Machine-learning estimates for possibly hypothetical materials (not first-principles results).

Task: estimate the ML-r2SCAN+U result for Ba2TiO3F (space group Pm).
Answer: E_form -3.31 eV per atom

Task: estimate the ML-r2SCAN with HSE06's shift result for AlTeOx glass (Al:Te = 76:24) (remark: a learned potential made the glass; this method failed a lab check).
Answer: estimated optical band gap (Tauc) 4.21 eV